Machine-learned estimates follow: all values approximate what the named method would give, and none is a calculation or measurement. Some random noise has been added.

Result for Se substituting for Ge at the interface between amorphous La0.6Al0.4O1.5 and Ge(001) (remark: an idealized interface; a learned potential made the glass), surrogate r2SCAN level, energy of segregation (dopant at the optimal interface site minus dopant in the semiconductor): about -1.5 eV.
Surrogate HSE06 binding energy (neutral pair relative to its separate neutral parts, positive if bound) for As occupying one Ga site as a nearest neighbour of Li at an interstitial site in GaSb: 0.2 eV.
Using surrogate HSE06, we find that the neutral-state binding energy for Te occupying one O site next to the Ag interstitial in SiO2 is about -0.16 eV.
What does surrogate HSE06 give for the binding energy (separated minus paired, all defects neutral) of the 1NN complex of one Fe atom in an interstitial position with an interstitial Cr atom in zircon, ZrSiO4? 0.6 eV.
Surrogate HSE06 predicts the complex binding energy (sum of the two neutral formation energies minus that of the neutral pair) for SiGe with the Hf-on-Ge substitution sitting right next to a single Au atom replacing Ge to be 0.7 eV.
The value we adopt for the surrogate r2SCAN+rVV10 relaxed separation work (lower of the values for leaving the impurity on the film or on the substrate) of Cr(110) on HfO2(101) (tetragonal zirconia structure) with F at an areal density of 9.8 nm^-2 between them (remark: this method failed a lab check: a work of adhesion's change between two substrates) is 1.2 J/m2.
Estimated minimum segregation energy (interface minus semiconductor interior, at the most favourable site) for a single Pt interstitial at the interface between Yb3Ge5 and Si(111) (remark: an idealized interface) (surrogate r2SCAN): -1.58 eV.
Estimated film-substrate work of separation (including relaxation, with the impurity remaining on the surface where it is more stable) for the Sn(100)/VC(110) (rock salt structure) interface after the addition of Si at an areal density of 9.6 nm^-2 (remark: this method has passed no lab check, and failed one on pairs that react) (surrogate r2SCAN+rVV10): about 1.43 J/m2.
We report the surrogate r2SCAN relaxed film-substrate work of separation for an overlayer of Cu(001) on TaSi2(0001) (C40 structure) with O at a coverage of 0.55 ML at the buried interface (remark: not checked against measurements) as 0.7 J/m².
Surrogate HSE06 | SiGe, ordered as zinc blende (the real alloy is random) with Ru at a site normally held by Si sitting right next to a single Na interstitial (remark: all defects neutral) | binding energy | 1.23 eV
The separation energy per unit area (after relaxation, impurity kept on the side that minimizes the energy) that surrogate r2SCAN+rVV10 assigns to the Sn(100)/HfO2(001) (baddeleyite structure) interface after the addition of B at a coverage of 1/3 ML (remark: this method failed a lab check: a work of adhesion's change between two substrates) is 0.96 J/m2.
Evaluating the segregation energy for the S interstitial at the junction of Ta2Si and Si(001) (remark: an idealized interface) with surrogate r2SCAN gives about -2.92 eV.
